## Hf15ScTi12Au2 (space group #123)
ML-DFT-r2SCAN results
ρλ figure of merit along the worst transport axis: 33.6 ×10⁻¹⁶ Ω m²

## Na8Ti5O14 (space group #2)
ML-DFT-r2SCAN results
constant-volume specific heat capacity at 298 K: 0.817 kJ/(kg K)

## CoPd2Rh4 (space group #123)
ML-DFT-r2SCAN results
B/G: 2.21

## Hf12Al18V3Co13 (space group #119)
ML-DFT-r2SCAN results
ρλ figure of merit along the worst transport axis: 77 ×10⁻¹⁶ Ω m²

## Ti9Ga3Ge16Ir6Ru2 (space group Pnma)
ML-DFT-r2SCAN results
root mean square (RMS) electron velocity on the Fermi surface: 2.50 ×10⁵ m/s

## Ag2ZrTe3(20-1) slab (space group #12), from the bulk band edges
ML-r²SCAN+rVV10 results
E_vac − E_CBM: 4.46 eV

## Ba2CaAs2 (space group #72), at 300 K
ML-r²SCAN+rVV10 results
median lifetime of heat-carrying phonons: 4.6 ps

## Nb3Ir4Ga (space group #123)
ML-DFT-r2SCAN results
visible light transmittance of a 10 nm film: 14.6 %

## P42/ncm AuI(001) on Fm-3m BaTe(100), fit 2
ML-r²SCAN+rVV10 results
shortest distance across the interface: 3.63 angstrom

## Ti3VIn2C2 (space group P-1)
ML-DFT-r2SCAN results
P-wave velocity V_P: 6.54 km s⁻¹

## Sc17AlAg18Rh7 (space group C2)
ML-DFT-r2SCAN results
ε_2 at 0.5 eV excluding the intraband (Drude) term: 100

## K3Rb3Cd4F14 (space group #156), at 300 K
ML-r²SCAN+U results
four-phonon share of heat-carrying phonon scattering in per cent: 23.3